{"formula": "MgLaH5", "sg": "Cmcm", "xc": "ML-r2SCAN+SOC", "valence-band linear Rashba/Dresselhaus spin-splitting coefficient [eV Å]": 0.0000}